Approximate values from a learned model for possibly hypothetical materials

With ML-r²SCAN, we obtain for Sr₂Fe₂SiO₇ (space group P2₁, No. 4) a polaron binding energy for electrons of 294 meV.

With ML-r²SCAN, we obtain for SrZnN₂O₇ (space group Fddd, No. 70) a polaron binding energy for electrons of 268 meV.